Calculated results with some random noise added

approximate HSE06 run on silicon, complex of an Au atom occupying a Si site and a H atom at an interstitial site finished: binding energy associated with Au_Si(-1) + H_i(+1) → Au_Si–H_i(0) = 1.39 eV
approximate HSE06 run on ferroelectric orthorhombic HfO2, N on the O site paired with Si substituting for Hf (remark: N_O–Si_Hf(+5) has rearranged away from the named sites; N_O–Si_Hf(+5) may not be converged; the host may rearrange around N_O(+5); N_O(+5) may not be converged) finished: pair binding energy (N_O(+5) + Si_Hf(0) → N_O–Si_Hf(+5)) = 3.33 eV
approximate HSE06 run on 4H-SiC [P63mc], chlorine replacing a carbon atom beside arsenic at a silicon site finished: complex binding energy, As_Si(+1) + Cl_C(+2) → As_Si–Cl_C(+3) = -0.72 eV